Surrogate-model predictions for known or invented materials (not calculations)

## Ti8Pt3Ag (P4/mmm), (111) surface
ML-r2SCAN meta-GGA results
E_surf: 2.08 J m⁻²

## Ba3Li4TiNi7Sn8 (Pmmm, orthorhombic), (0 0 1) surface plane
ML-r2SCAN meta-GGA results
E_surf: 0.59 J m⁻²